Machine-learning estimates for materials that may not exist

a-Hf0.52Zr0.33La0.15O1.283N0.428; ML-DFT-r2SCAN (remark: a learned potential made the glass); zero-frequency dielectric constant 24.3
GaP/ZnSe0.0625S0.9375 heterostructure on GaAs(001); ML-HSE06 + spin-orbit coupling (remark: this method failed a lab check); conduction-band edge of ZnS0.9375Se0.0625 above that of GaP 0.13 eV
4H-SiC channel with an amorphous Er0.6Y0.4O1.5 dielectric; ML-r²SCAN with hybrid band edges (remark: a learned potential made the glass; this method failed a lab check; 4f levels left out); ΔE_c (Er0.6Y0.4O1.5 minus 4H-SiC) -0.13 eV
ordered Mg0.7Zn0.3 (C2/m); ML-DFT-r2SCAN; G 20.7 GPa
Rh5Te2(40-1) surface (C2/m); ML-r²SCAN+rVV10; E_vac − E_F 4.61 eV
amorphous HfO2–InTc interface, interfacial oxygen 7 nm⁻²; ML-DFT-r2SCAN (remark: a learned potential made the glass); ideal work of separation with unrelaxed surfaces 2.29 J m-2
K3BS3(001) surface (P21/c), from the bulk band edges; ML-r²SCAN+rVV10; VBM depth below vacuum 3.86 eV
a-Sr15Ge18Te41S26; ML-r²SCAN+rVV10 (remark: a learned potential made the glass); elastic modulus 23.0 GPa
Ba2ZnN2 (I4/mmm), K dopant on a Ba site, under the most favorable growth conditions for the defect; ML-r²SCAN with HSE06 band edges (remark: further charges may be stable); formation energy ΔE_f with the Fermi level at the center of the bandgap 1.41 eV
ordered In0.75Al1.25O3 (Ia-3d); ML-DFT-r2SCAN; B_0 188 GPa
Li9SbP2O12 (Pmn21); ML-DFT-HSE06; electronic part of the relative permittivity (ε_el) 2.57
La3TaO7 (P-1); ML-DFT-r2SCAN (remark: without LO-TO splitting); ω_max(Γ) 796 1/cm
interface between V3Ir and InAlAs2(110); ML-r²SCAN with HSE06 band edges (remark: this method failed a lab check); electron barrier height 0.51 eV
interface between Hf5Si3 and Si(111), with Ge segregation; ML-r²SCAN with HSE06 band edges (remark: this method failed a lab check); electron barrier height 0.43 eV
TlCaO2Cl (P21/m); ML-DFT-r2SCAN; ε_s 10.4
YLa2In3Te6 (C2/m), (20-3) surface, from the bulk band edges; ML-DFT-HSE06; VBM depth below vacuum 3.68 eV
Y3ScS6 (R3); ML-DFT-HSE06; estimated VBM–CBM gap 3.24 eV
BaSn2Sb2 (R-3m), (01-15) surface; ML-DFT-r2SCAN; E_surf 0.33 J m-2
I41/amd Sn(101) on Pnma YAlO3(110); ML-r²SCAN+rVV10 with HSE06 band edges (remark: this method failed a lab check); electron barrier height 3.09 eV
a-(HfO2)0.892(La2O3)0.075(BaO)0.032; ML-DFT-r2SCAN (remark: a learned potential made the glass); zero-frequency dielectric constant 19.5
Mg4Cu16PdRh (C2/m); ML-DFT-r2SCAN; plasma frequency 5.34 eV
a-Hf0.95Ga0.05O1.587N0.258; ML-r²SCAN+rVV10 (remark: a learned potential made the glass); elastic modulus 156 GPa
RbAgF3 (Pm-3m); ML-DFT-r2SCAN; estimated VBM–CBM gap 0.00 eV
SrMg2Sb2 (P-3m1), (0001) surface, from the bulk band edges; ML-r²SCAN+rVV10; VBM depth below vacuum 4.01 eV
MgPdF6(0001) deposited on La2O2Te(101); ML-r²SCAN+rVV10 with HSE06 band edges; valence-band edge of MgPdF6 above that of La2O2Te -3.55 eV
Ag2Cd3F8 (C2/m); ML-DFT-r2SCAN; ΔH_f -2.00 eV per atom
La2Si5(113) surface (Pmmn); ML-DFT-r2SCAN; E_surf 0.78 J m-2
Mg (P6/mmm), dilute Al dopant; ML-DFT-r2SCAN; heat of solution ΔH_sol from the pure element -0.06 eV
Ag(001) on Si2N2O(010) (sinoite structure); ML-r²SCAN+rVV10 (remark: this method failed a lab check); work of separation 1.24 J m-2
interface between VRh3 and GaAs(110); ML-DFT-r2SCAN; energy per unit interface area 0.52 J m-2
AgInYTe3 (P21/m); ML-r²SCAN+rVV10; plasma frequency 1.92 eV
Co78W9B13 amorphous alloy; ML-DFT-r2SCAN (remark: a learned potential made the glass); dens. 10.03 g/cc